Values estimated by a neural network.

* film of Pt5Ga3 on CdS(000-1): ML-DFT (r2SCAN) specific interfacial energy 0.80 J/m^2
* film of TiB on ZnO(0001): ML-DFT (r2SCAN) specific interfacial energy -2.86 J/m^2
* film of ScGe on AlN(0001): ML-DFT (r2SCAN) specific interfacial energy 1.73 J/m^2
* film of PdTe2 on β-Ga2O3(100): ML-DFT (r2SCAN) specific interfacial energy 1.15 J/m^2
* film of TaNi3 on diamond(110): ML-DFT (r2SCAN) specific interfacial energy 3.92 J/m^2
* ZrNi3 on BP(001): ML-DFT (r2SCAN) specific interfacial energy 1.03 J/m^2
* film of ZrNi on GaSb(110): ML-DFT (r2SCAN) specific interfacial energy 0.14 J/m^2
* film of Ni2Si on ZnO(10-10): ML-DFT (r2SCAN) specific interfacial energy 1.23 J/m^2
* film of YAu on Ga2AsP(001): ML-DFT (r2SCAN) specific interfacial energy -0.53 J/m^2
* Y5Si3 on diamond(110): ML-DFT (r2SCAN) specific interfacial energy 3.65 J/m^2
* film of VB2 on BeTe(110): ML-DFT (r2SCAN) specific interfacial energy 1.83 J/m^2
* TiC on Si(111), with segregated Pt: ML-DFT (r2SCAN) specific interfacial energy 0.19 J/m^2